crystalline Zr3AlC4 on amorphous Al2O3 by ML-DFT-r2SCAN (remark: a learned potential made the glass) -> W$_{sep}$ (unrelaxed) 2.93 J m-2
crystalline V$_3$MoC$_4$ deposited on a-SiO$_2$ by ML-DFT-r2SCAN (remark: a learned potential made the glass) -> W$_{sep}$ (unrelaxed) 0.47 J m-2
AlIn deposited on a-ZrO$_2$ by ML-DFT-r2SCAN (remark: a learned potential made the glass) -> W$_{sep}$ (unrelaxed) 1.45 J m-2
crystalline NbReC$_2$ deposited on a-HfO$_2$ by ML-DFT-r2SCAN (remark: a learned potential made the glass) -> W$_{sep}$ (unrelaxed) 1.59 J m-2
Ir$_3$Ta deposited on a-ZrO$_2$, with 2 O/nm² at the interface by ML-DFT-r2SCAN (remark: a learned potential made the glass) -> W$_{sep}$ (unrelaxed) 3.32 J m-2
Nb$_3$Mg deposited on a-ZrO$_2$ by ML-DFT-r2SCAN (remark: a learned potential made the glass) -> W$_{sep}$ (unrelaxed) 2.43 J m-2
Cu$_3$Ca deposited on a-Al$_2$O$_3$ by ML-DFT-r2SCAN (remark: a learned potential made the glass) -> W$_{sep}$ (unrelaxed) 2.02 J m-2
ScZn deposited on a-Al$_2$O$_3$ by ML-DFT-r2SCAN (remark: a learned potential made the glass) -> W$_{sep}$ (unrelaxed) 3.19 J m-2
crystalline Ni3Pt on amorphous Al2O3 by ML-DFT-r2SCAN (remark: a learned potential made the glass) -> W$_{sep}$ (unrelaxed) 1.29 J m-2
Hf deposited on a-HfSiO$_4$ by ML-DFT-r2SCAN (remark: a learned potential made the glass) -> W$_{sep}$ (unrelaxed) 2.96 J m-2
V$_3$Pt deposited on a-Al$_2$O$_3$, with 2 O/nm² at the interface by ML-DFT-r2SCAN (remark: a learned potential made the glass) -> W$_{sep}$ (unrelaxed) 2.59 J m-2
crystalline Mo3VN4 on amorphous ZrO2 with 2 O/nm² between them by ML-DFT-r2SCAN (remark: a learned potential made the glass) -> W$_{sep}$ (unrelaxed) 3.19 J m-2
Ti$_3$Ga deposited on a-HfO$_2$ by ML-DFT-r2SCAN (remark: a learned potential made the glass) -> W$_{sep}$ (unrelaxed) 3.42 J m-2
largely disordered W$_3$Sr deposited on a-Al$_2$O$_3$, with 4.5 O/nm² at the interface by ML-DFT-r2SCAN (remark: a learned potential made the glass) -> W$_{sep}$ (unrelaxed) 2.47 J m-2
crystalline Pd$_3$Tc deposited on a-HfO$_2$ by ML-DFT-r2SCAN (remark: a learned potential made the glass) -> W$_{sep}$ (unrelaxed) 1.63 J m-2
crystalline La deposited on a-ZrO$_2$ by ML-DFT-r2SCAN (remark: a learned potential made the glass) -> W$_{sep}$ (unrelaxed) 4.03 J m-2
MoRu deposited on a-Al$_2$O$_3$, with 7 O/nm² at the interface by ML-DFT-r2SCAN (remark: a learned potential made the glass) -> W$_{sep}$ (unrelaxed) 1.93 J m-2
Bi3Ta on amorphous SiO2 by ML-DFT-r2SCAN (remark: a learned potential made the glass) -> W$_{sep}$ (unrelaxed) 0.04 J m-2
crystalline Be$_3$Ca deposited on a-ZrO$_2$ by ML-DFT-r2SCAN (remark: a learned potential made the glass) -> W$_{sep}$ (unrelaxed) 3.34 J m-2
crystalline Ir3HfC4 on amorphous HfSiO4 with 4.5 O/nm² between them by ML-DFT-r2SCAN (remark: a learned potential made the glass) -> W$_{sep}$ (unrelaxed) 1.84 J m-2
AuLu deposited on a-Al$_2$O$_3$ by ML-DFT-r2SCAN (remark: a learned potential made the glass) -> W$_{sep}$ (unrelaxed) 2.63 J m-2
Hf$_3$Re deposited on a-Al$_2$O$_3$, with 4.5 O/nm² at the interface by ML-DFT-r2SCAN (remark: a learned potential made the glass) -> W$_{sep}$ (unrelaxed) 3.14 J m-2
largely disordered W3La on amorphous ZrO2 by ML-DFT-r2SCAN (remark: a learned potential made the glass) -> W$_{sep}$ (unrelaxed) 3.90 J m-2
crystalline Pt3Lu on amorphous Al2O3 with 7 O/nm² between them by ML-DFT-r2SCAN (remark: a learned potential made the glass) -> W$_{sep}$ (unrelaxed) 3.02 J m-2
IrRu deposited on a-HfO$_2$, with 2 O/nm² at the interface by ML-DFT-r2SCAN (remark: a learned potential made the glass) -> W$_{sep}$ (unrelaxed) 2.07 J m-2
largely disordered LuZn deposited on a-HfO$_2$ by ML-DFT-r2SCAN (remark: a learned potential made the glass) -> W$_{sep}$ (unrelaxed) 3.88 J m-2
crystalline TaAlN$_2$ deposited on a-HfO$_2$, with 7 O/nm² at the interface by ML-DFT-r2SCAN (remark: a learned potential made the glass) -> W$_{sep}$ (unrelaxed) 4.87 J m-2
Mn3Sr on amorphous Al2O3 by ML-DFT-r2SCAN (remark: a learned potential made the glass) -> W$_{sep}$ (unrelaxed) 1.99 J m-2
Zr$_3$Pt deposited on a-ZrO$_2$, with 2 O/nm² at the interface by ML-DFT-r2SCAN (remark: a learned potential made the glass) -> W$_{sep}$ (unrelaxed) 4.20 J m-2
crystalline Ti$_3$HfC$_4$ deposited on a-HfO$_2$ by ML-DFT-r2SCAN (remark: a learned potential made the glass) -> W$_{sep}$ (unrelaxed) 1.82 J m-2
Sr3Bi on amorphous Al2O3 by ML-DFT-r2SCAN (remark: a learned potential made the glass) -> W$_{sep}$ (unrelaxed) 2.31 J m-2
crystalline VWN2 on amorphous HfSiO4 with 7 O/nm² between them by ML-DFT-r2SCAN (remark: a learned potential made the glass) -> W$_{sep}$ (unrelaxed) 2.22 J m-2